{"compound": "Ti6CoZn5", "space_group": "Immm", "method": "ML-r2SCAN", "predicted band gap [eV]": 0.0}
{"compound": "I41/amd HfSiO4(100) on Pmc21 AlInN2(110) [wurtzite (10-10)]", "method": "ML-r2SCAN+rVV10 with HSE06 band edges", "valence offset (film less substrate) [eV]": -2.4}
{"compound": "Ba₂SrGe₂", "space_group": "Pnma", "method": "ML-r2SCAN", "energy of formation [eV per atom]": -0.6}
{"compound": "Ag₂BeIn₂S₅(011) surface", "space_group": "C222₁", "method": "ML-r2SCAN", "ionization potential [eV]": 6.1}
{"compound": "CrTi4O11", "space_group": "P21/m", "method": "ML-r2SCAN+rVV10", "energy of formation [eV per atom]": -2.9}
{"compound": "ZrNb(AsO₄)₃", "space_group": "R3c", "method": "ML-r2SCAN", "mean electron mass [electron masses]": 3}
{"compound": "Sc₃Nb₄P₄", "space_group": "Immm", "method": "ML-r2SCAN", "energy of formation [eV per atom]": -1.1}
{"compound": "LiMg₃U₂S₆", "space_group": "C2/m", "method": "ML-r2SCAN+rVV10", "predicted band gap [eV]": 0.0}
{"compound": "Au₃Al(NO₂)₄(NO₃)₁₆", "space_group": "P1̄", "method": "ML-HSE06+D3", "energy of formation [eV per atom]": -0.2}
{"compound": "ZnCuPo₂O₆(010) surface", "space_group": "Cmmm", "method": "ML-r2SCAN", "ionization potential [eV]": 5.6}
{"compound": "ScIn₃Se₆", "space_group": "P3m1", "method": "ML-r2SCAN", "electronic permittivity": 7.9}
{"compound": "In₀.₈₁₂₅Al₀.₁₈₇₅As/GaAs₀.₆₂₅P₀.₃₇₅ (substrate: GaAs(001))", "method": "ML-HSE06 + spin-orbit coupling", "remark": "this method failed a lab check", "hole barrier from the first layer into the second [eV]": 0.3}
{"compound": "ZnGa₂As₂S", "space_group": "Cmc2₁", "method": "ML-HSE06", "predicted band gap [eV]": 1.8}
{"compound": "ErLa", "space_group": "Pm3̄m", "method": "ML-r2SCAN", "plasma frequency [eV]": 4.1}
{"compound": "amorphous Si41P36Cu23 oxide", "method": "ML-r2SCAN with HSE06's shift", "remark": "a learned potential made the glass; this method failed a lab check", "predicted Tauc gap [eV]": 4.6}
{"compound": "Ti₅B₁₂", "space_group": "R3̄m", "method": "ML-r2SCAN", "predicted band gap [eV]": 0.0}
{"compound": "Na₂Cr₂SnSe₆", "space_group": "C2/m", "method": "ML-r2SCAN", "energy of formation [eV per atom]": -0.9}
{"compound": "Hg(NO3)2", "space_group": "P-3", "system": "(0001) surface", "method": "an ML model of the study of adsorption in HSE06 (starting from r2SCAN's structures)", "adsorption energy of H by HSE06 [eV]": 0.1}
{"compound": "Nd₂WO₆", "space_group": "Pmn2₁", "method": "ML-r2SCAN", "electronic permittivity": 4.4}
{"compound": "Na(110) on ZnTiO3(0001) (ilmenite structure)", "method": "ML-r2SCAN+rVV10 with HSE06 band edges", "electron barrier [eV]": 0.8}
{"compound": "AsSe₂", "space_group": "R3m", "system": "Se vacancy (v_Se) diffusion, path: the easiest", "method": "ML-r2SCAN+rVV10 on a learned potential's paths", "migration barrier [eV]": 0.7}
{"compound": "linnaeite (Co₃S₄)", "method": "ML-r2SCAN and HSE06", "electronic permittivity": 12}
{"compound": "Y₈Mg₈Cr₂Co₁₅Te₁₅(111) surface", "space_group": "P4̄2m", "method": "ML-r2SCAN", "surface energy [J/m²]": 0.9}
{"compound": "Zn3Ti2O7", "space_group": "Cmc21", "method": "ML-HSE06", "electronic permittivity": 5.1}